These calculated values have been blurred a little, so none is exact

wurtzite GaN, missing gallium atom
functional: approximate HSE06
E_C − ε(-2/-3): 1.14 eV

zinc-blende GaP, substitutional Mg on the Ga sublattice paired with O replacing a P atom
functional: approximate HSE06
association energy for Mg_Ga(-1) + O_P(0) → Mg_Ga–O_P(-1): 0.97 eV

HfO2 (space group Pca21), In migration by the interstitial mechanism, polar orthorhombic, charge +1
functional: approximate HSE06
migration energy (along [0 0 1]): 1.31 eV

orthorhombic Si2N2O, vacancy on the Si site
functional: approximate HSE06
remark: v_Si(-3) may not be converged; v_Si(-4) may not be converged; v_Si can rearrange into a lower defect
thermodynamic charge transition level (-3/-4) from the valence band: 4.06 eV

wurtzite AlN, Ge_Al-V_N pair
functional: approximate HSE06
transition level for 0/-2 relative to the VBM: 4.38 eV

InGaZnO4 (space group P2/m), interstitial O next to interstitial O, an ordered alloy
functional: approximate HSE06
binding energy for O_i(-2) + O_i(0) → O_i–O_i(-2): 0.46 eV

bixbyite In2O3, C at an O site next to N in place of one O atom
functional: approximate HSE06
remark: C_O–N_O(+5) may not be converged
thermodynamic +5/+3 level above the valence band: 1.5 eV

4H-SiC, Ti on the Si sublattice as a nearest neighbour of Cl on the C sublattice
functional: approximate HSE06
binding energy (positive if they attract) (Cl_C(+1) + Ti_Si(0) → Cl_C–Ti_Si(+1)): 1.44 eV

HfZrO4 (space group Pc), Ta_Hf-Y_Zr complex, an ordered alloy
functional: approximate HSE06
remark: some electrons of Ta_Hf–Y_Zr(-3) may be the host's own
thermodynamic charge transition level (-1/-3) from the valence band: 5.35 eV

rock-salt MgO, Al_Mg-F_O complex
functional: approximate HSE06
charge-conserving binding energy for Al_Mg(+1) + F_O(+1) → Al_Mg–F_O(+2): -0.66 eV

bixbyite Sc2O3, mobile interstitial Zr with charge +4
functional: approximate r2SCAN
kinetic barrier to long-range diffusion (in all three dimensions): 2.5 eV

theta-Al2O3 (space group C2/m), H at an interstitial site and the Hf-on-Al substitution side by side
functional: approximate HSE06
-1/-2 ionization level above the VBM: 6.57 eV

hexagonal La2O3 (space group P-3m1), Si substituting for La adjacent to substitutional Sr on the La site
functional: approximate HSE06
binding energy (positive if they attract) (Si_La(+1) + Sr_La(0) → Si_La–Sr_La(+1)): 0.66 eV

cubic Y2O3, aluminum on the yttrium site
functional: approximate HSE06
transition level above valence band (+2/+1): 0.69 eV

zinc-blende GaAs (space group F-43m), Ga_As-Li_i complex
functional: approximate HSE06
+1/0 level relative to the VBM: 0.19 eV

c-Si, complex of gold replacing a silicon atom and a vacancy on the silicon site
functional: approximate HSE06
equilibrium binding energy at the valence band's top: 2.99 eV

CuAu-I ordered InGaAs2 (space group P-4m2), Si-on-Ga substitution immediately neighbouring an empty As lattice site, an ordered alloy
functional: approximate HSE06
binding energy with pair and constituents neutral: -0.13 eV

C, Cu_int, q = 0, diamond-cubic, unpaired electrons: 1
functional: approximate r2SCAN
energy barrier for diffusion (excluding formation) (in all three dimensions): 0.54 eV

alpha-quartz SiO2 (space group P3221), carbon substituting for silicon paired with nitrogen substituting for oxygen
functional: approximate HSE06
fixed-charge binding energy for C_Si(0) + N_O(0) → C_Si–N_O(0): 1.06 eV

β-Ga2O3, Be_Ga substitutional defect immediately neighbouring the Mg_Ga substitutional defect
functional: approximate HSE06
remark: the host may rearrange around Be_Ga–Mg_Ga(+1)
+1/0 thermodynamic level (from VBM): 0.95 eV

Y3Al5O12 (space group Ia-3d), Mo(i), q = +3, garnet, unpaired electrons: 3
functional: approximate r2SCAN
migration energy (in all three dimensions): 1.28 eV

quartz-type GeO2, vacancy of Ge next to a vacancy of O
functional: approximate HSE06
remark: the host may rearrange around v_Ge–v_O(0); v_Ge–v_O(0) may not be converged; v_Ge–v_O can rearrange into a lower defect
0/-2 level, VBM-referenced: 3.67 eV